Neural-network predictions for known or invented materials (not calculations)

[ML-r²SCAN] PdTe in contact with Si(110): energy per unit interface area = 0.29 J m⁻²
[ML-r²SCAN] Ag3Sn in contact with F-terminated diamond(001): energy per unit interface area = -3.43 J m⁻²
[ML-r²SCAN] ZrRu in contact with CdSe(000-1): energy per unit interface area = 0.20 J m⁻²
[ML-r²SCAN] AuGa2 in contact with BeTe(001): energy per unit interface area = 0.57 J m⁻²
[ML-r²SCAN] RuB2 on AlN(10-10): energy per unit interface area = 2.39 J m⁻²
[ML-r²SCAN] Re in contact with InP(110): energy per unit interface area = 1.15 J m⁻²
[ML-r²SCAN] Cr3Si in contact with H-terminated diamond(110): energy per unit interface area = 1.93 J m⁻²
[ML-r²SCAN] AuSb2 on 4H-SiC(000-1): energy per unit interface area = 1.66 J m⁻²
[ML-r²SCAN] Be4B in contact with GaN(000-1): energy per unit interface area = -0.20 J m⁻²
[ML-r²SCAN] ZrCr2 in contact with AlN(000-1): energy per unit interface area = 1.74 J m⁻²
[ML-r²SCAN] Nb3In in contact with 3C-SiC(001): energy per unit interface area = 1.68 J m⁻²
[ML-r²SCAN] CuTe in contact with SiGe(001): energy per unit interface area = 0.43 J m⁻²